Sc$_{6}$LiAl$_{2}$ intermetallic [#21]; ML-DFT (r2SCAN); width of the energy range where the principal components of Re ε differ in sign 0.000 eV
Pd$_{5}$IrSn$_{5}$Mg$_{4}$Tb [#10]; ML-DFT (r2SCAN); width of the energy range where the principal components of Re ε differ in sign 0.000 eV